Rough figures, taken from calculations and perturbed at random

- monoclinic hafnia, complex of Mg replacing Hf and W replacing Hf: approximate HSE06 binding energy (positive if they attract) (Mg_Hf(-2) + W_Hf(-1) → Mg_Hf–W_Hf(-3)) -1.07 eV
- wurtzite gallium nitride (P6_3mc), complex of Zn replacing Ga and a N vacancy defect: approximate HSE06 binding energy (positive if they attract) (Zn_Ga(-1) + v_N(+1) → Zn_Ga–v_N(0)) 1.64 eV
- Al2O3 (R-3c), Be migration by the vacancy mechanism, corundum, on Al's site, paired with a vacancy of Al, charge -4: approximate r2SCAN (remark: The guest and the vacancy have formal charges of one sign, so they may repel, and be kept together only by the definition) migration barrier (within the (0 0 1) plane) 1.78 eV
- diamond-cubic germanium, complex of substitutional B and the H interstitial: approximate HSE06 binding energy (positive if they attract) (Fermi level at the conduction band's bottom) 0.36 eV
- BN (boron nitride) (P6_3/mmc), Ag hopping between interstitial positions, hexagonal, neutral charge state, unpaired electrons: 1: approximate r2SCAN migration barrier (within the (0 0 1) plane) 0.47 eV
- zinc-blende indium phosphide, complex of C replacing P and the H interstitial: approximate HSE06 binding energy (positive if they attract) (Fermi level at the conduction band's bottom) 1.63 eV
- GeO2 (germania) (P3_121), vanadium hopping between interstitial positions, α-quartz, 2+ charge state, unpaired electrons: 3: approximate r2SCAN migration barrier (along [0 0 1]) 0.01 eV
- ordered Hf0.5Zr0.5O2 (Pc), complex of C replacing O and F replacing O, atomically ordered alloy: approximate HSE06 binding energy (positive if they attract) (C_O(0) + F_O(+1) → C_O–F_O(+1)) 0.33 eV
- 4H-silicon carbide, complex of B replacing C and Be replacing Si: approximate HSE06 (remark: B_C–Be_Si(+2) can rearrange into a lower defect; B_C–Be_Si(+2) has rearranged away from the named sites; B_C–Be_Si can rearrange into a lower defect) transition level above valence band (+2/-1) 0.78 eV
- wurtzite aluminum nitride, complex of Be replacing Al and the H interstitial: approximate HSE06 binding energy (positive if they attract) (between neutral defects) 4.69 eV
- zinc-blende ZnS (F-43m), Ag on Zn's site next to a vacancy of Zn: approximate HSE06 (remark: Ag_Zn–v_Zn can rearrange into a lower defect) binding energy (positive if they attract) (Ag_Zn(-1) + v_Zn(-1) → Ag_Zn–v_Zn(-2)) 0.14 eV
- BeO (beryllium oxide) (P6_3mc), Co hopping between interstitial positions, wurtzite, 1+ charge state, unpaired electrons: 2: approximate r2SCAN migration barrier (within the (0 0 1) plane) 0.93 eV
- monoclinic gallium(III) oxide, complex of N replacing O and an O vacancy defect: approximate HSE06 transition level above valence band (+3/+2) 1.3 eV
- c-silicon, complex of the C interstitial and the F interstitial: approximate HSE06 transition level above valence band (0/-1) 0.93 eV
- zinc-blende gallium arsenide (F-43m), complex of N replacing As and Sn replacing Ga: approximate HSE06 transition level above valence band (0/-1) 1.51 eV
- α-quartz SiO2 (P3221), B on Si's site next to interstitial F: approximate HSE06 (remark: B_Si–F_i(0) can rearrange into a lower defect; B_Si–F_i can rearrange into a lower defect) transition level below conduction band (0/-1) 3.69 eV